Machine-learning estimates, not calculations

At the ML-r2SCAN+rVV10 level, Fm-3m Co2MnGa(111) on P4/mmm NbRu(101) shows a work of separation (WoS) of 4.71 J m-2. At the ML-r2SCAN+rVV10 level, dinickel silicide (001) grown on copper(II) sulfide (0001) shows a work of separation (WoS) of 2.01 J m-2. At the ML-r2SCAN+rVV10 level, trigonal silicon nitride (101̄0) grown on AlInP₂(112) [zincblende (110)] shows a work of separation (WoS) of 1.96 J m-2. According to ML-r2SCAN+rVV10, P213 RuSi(100) on P4/nmm ThOTe(001) has a work of separation (WoS) of 0.87 J m-2. At the ML-r2SCAN+rVV10 level, β-Co(100) grown on rubidium auride oxide (100) (remark: this method failed a lab check: work of separation) shows a work of separation (WoS) of 0.84 J m-2. At the ML-r2SCAN+rVV10 level, Cu(111) on BaO-ended BaSnO3(001) (cubic perovskite structure) (remark: this method failed a lab check: a work of adhesion's change between two substrates) shows an interfacial cleavage energy of 0.73 J m-2. At the ML-r2SCAN+rVV10 level, manganese arsenide (101̄0) grown on diplatinum silicide (101) shows a work of separation (WoS) of 1.75 J m-2. According to ML-r2SCAN+rVV10, the zirconium nitride (001)/rhenium(0001) interface (remark: this method has passed no lab check, and failed one on pairs that react) has an interfacial cleavage energy of 3.12 J m-2. According to ML-r2SCAN+rVV10, sodium tetrafluoroaluminate (010) grown on LiTa₃O₈(110) has a work of separation (WoS) of 0.22 J m-2. According to ML-r2SCAN+rVV10, the scandium nitride (001)/titanium aluminide (101) interface (remark: this method failed its lab check) has an interfacial cleavage energy of 1.44 J m-2. According to ML-r2SCAN+rVV10, iridium monosilicide (011) grown on holmium monosulfide (100) has a work of separation (WoS) of 1.9 J m-2. According to ML-r2SCAN+rVV10, zirconium(0001) grown on Pt₃Ge(112) has a work of separation (WoS) of 4.96 J m-2. According to ML-r2SCAN+rVV10, potassium magnesium fluoride (100) grown on barium molybdate (001) has a work of separation (WoS) of 0.91 J m-2. According to ML-r2SCAN+rVV10, P6/mmm TiB2(10-11) on I4/mmm Pt2Si(101) has a work of separation (WoS) of 2.89 J m-2. According to ML-r2SCAN+rVV10, monoclinic molybdenum dioxide (101̄) grown on nickel titanate (0001) (remark: this method failed a lab check: work of separation) has a work of separation (WoS) of 0.92 J m-2. According to ML-r2SCAN+rVV10, SrHg(110) grown on bismuth(011̄2) has a work of separation (WoS) of 1.22 J m-2. According to ML-r2SCAN+rVV10, tungsten disilicide (001) grown on Nb₃Te₄(101̄0) has a work of separation (WoS) of 1.74 J m-2. According to ML-r2SCAN+rVV10, tantalum nitride (101̄0) (P6̄m2) grown on sodium chloride (100) (remark: this method failed a lab check: work of separation) has a work of separation (WoS) of 0.25 J m-2. At the ML-r2SCAN+rVV10 level, P4/mmm Ba2Nb5O9(001) on P63/mmc YCuO2(11-20) (remark: this method failed a lab check: work of separation) shows a work of separation (WoS) of 1.55 J m-2. At the ML-r2SCAN+rVV10 level, hexagonal molybdenum disulfide (0001) grown on hexagonal cadmium sulfide (0001)B shows a work of separation (WoS) of 0.36 J m-2. According to ML-r2SCAN+rVV10, thorium monophosphide (100) grown on gallium antimonide (110) (remark: this method failed a lab check: work of separation) has a work of separation (WoS) of 1.06 J m-2. At the ML-r2SCAN+rVV10 level, zinc(0001) grown on RbHoS₂(101̄4) (remark: this method failed a lab check: work of separation) shows a work of separation (WoS) of 0.67 J m-2. According to ML-r2SCAN+rVV10, body-centered cubic tungsten(110) grown on CaMg₂As₂(101̄1) (remark: this method failed a lab check: work of separation) has a work of separation (WoS) of 1.65 J m-2. At the ML-r2SCAN+rVV10 level, P-3m1 Ta2C(10-10) on F-43m BN(111)B (remark: this method failed a lab check: work of separation) shows a work of separation (WoS) of 4.15 J m-2.